Calculated results with some random noise added

approximate r2SCAN gives interstitially diffusing Ar in the 0 charge state in Y3Al5O12 (Ia-3d) (garnet) (remark: In r2SCAN a form with the displaced host atom further from the guest, or the host further rearranged, lies up to 0.5 eV below the lowest compact form) a migration barrier (in all three dimensions) of 0.61 eV.

approximate DFT-r2SCAN gives vanadium migration by the interstitial mechanism in BAs (F-43m) (zinc-blende, charge 0, unpaired electrons: 1) (remark: If the spin changes on the way, to 3 unpaired electrons, the barrier in r2SCAN could be as low as 2.75 eV; If the spin changes on the way, to 3 unpaired electrons, the barrier in HSE06 could be as low as 2.60 eV) a 3D migration barrier of 3.13 eV.